tetragonal Sc4Mg (I4/mmm) by ML-r2SCAN meta-GGA → bulk modulus B 53 GPa
hexagonal Mg3NiIr2Zn3 (P-62m) by ML-r2SCAN meta-GGA → 550 nm reflectance 58 %
triclinic Rb2LiScBr6 (P-1) by ML-r2SCAN+rVV10 → splitting of the top two valence bands 0.00 eV
orthorhombic La3IrZn2 (Cmmm) by ML-r2SCAN meta-GGA → 450 nm reflectance 54 %